Compound & Space group & Theory & Valence-band hole effective mass [m0] \\
\hline
Mg(HSeO3)2·4H2O & C2/c & ML-r²SCAN+rVV10 & 11 \\